Machine-learning estimates for real and hypothetical materials:

We ran ML-HSE on orthorhombic KCuHfTe2S (Cmcm, #63) and found that its estimated band gap with spin-orbit coupling is 0.47 eV. We ran ML-r²SCAN on tetragonal CoIr2La (I4_1/amd, #141) and found that its elastic constant (C13) is 120 GPa. We ran ML-r²SCAN on cubic HfRuSiTa (F-43m, #216) and found that its absorption of a small sphere in water (700 to 1350 nm) is 4.68 μm²/μm³. When triclinic Ta3ReMo2Pd16Pt4 (P-1, #2) is calculated with ML-r²SCAN, the states at Fermi level is 0.570 per eV per atom.